At the ML-HSE06 + SOC level, the InAs/GaAs heterojunction, pseudomorphic on InP(001) (remark: this method failed a lab check) shows a conduction-band offset (second layer minus the first layer) of 0.4 eV. At the ML-r2SCAN level, the HfSc/amorphous ZrO₂ interface (remark: a learned potential made the glass) shows an ideal work of separation with unrelaxed surfaces of 4.7 J/m^2. At the ML-HSE06 + SOC level, the Ga₀.₆₂₅In₀.₃₇₅Sb/Al₀.₁₂₅In₀.₈₇₅As heterojunction, pseudomorphic on In₀.₅Al₀.₅Sb(001) (remark: this method failed a lab check) shows a valence-band offset (first layer minus the second layer) of 0.4 eV. According to ML-r²SCAN+rVV10 with HSE06 band edges, a film of rhombohedral CuAlO₂(011̄2) on trigonal SiO₂(101̄0) has a valence-band offset (film minus the substrate) of 3.0 eV. At the ML-r2SCAN level, the (102) surface of Ca5SiTeO10 (Pbcm) shows a valence band maximum below the vacuum level of 4.6 eV. At the ML-r²SCAN+rVV10 level, Ag₂CoI₄ (I4̄2m, No. 121) shows a hole effective mass of 1.5 m_e. At the ML-HSE06 level, Mg₉V₂In₆SiSe₂₂ (I4̄, No. 82) shows a predicted bandgap energy of 1.6 eV. At the ML-r²SCAN+rVV10 level, R-3 ZnSnF6(01-12) on R-3m PtCoO2(0001) (remark: this method failed a lab check) shows a W_sep of 2.1 J/m^2. At the ML-r²SCAN+rVV10 level, Ag₆(SeO₆)(O₂) (P1̄, No. 2) shows a modulus of elasticity in shear of 12 GPa. According to ML-r²SCAN+rVV10, NaBa4Sb3O12 (Im-3m) has a hole effective mass of 2.5 m_e. According to ML-HSE06, glassy In₂O₃-SiO₂ (molar ratio 36.1:63.9) (remark: a learned potential made the glass) has a predicted energy gap including band tails of 4.3 eV. According to an ML model of the study of adsorption in HSE06+D4 (starting from r²SCAN's structures), the (001) surface of Ba2MnWO8 (I-4) has an energy of adsorption of OH from the D4-corrected HSE06 hybrid functional of 1.5 eV. At the ML-HSE06 level, AgH₁₉C₁₃N₁₆O₉ (P3m1, No. 156) shows a predicted bandgap energy of 3.8 eV. At the ML-r²SCAN+rVV10 level, GdBi₇MnGe₇Te₂₀ (Cm, No. 8) (remark: without LO-TO splitting) shows a highest-frequency Γ mode without LO–TO splitting of 175 cm^-1. At the ML-r²SCAN with HSE06 band edges level, the AlP(001)–Re₃B interface (remark: this method failed a lab check) shows an electron Schottky barrier of 0.7 eV. According to ML-r²SCAN+rVV10, a Li₃ZnFeAs₄NO₁₃(010) slab (Pca2₁, No. 29) has a valence band maximum below the vacuum level of 5.0 eV.